tetragonal ThOS (thorium oxysulfide) (space group #129) / ML-r²SCAN / hole Frohlich coupling 1.6
rhombohedral K3AuS2 (potassium gold sulfide) (space group #167) / ML-r2SCAN+rVV10 and r2SCAN / hole Frohlich coupling 7
SrMoTe2 (space group P63/mmc) / ML-r²SCAN / hole Frohlich coupling 0.8
SrLaTe2AsS5O (space group C2/c) / ML-r2SCAN+rVV10 and r2SCAN / hole Frohlich coupling 2.2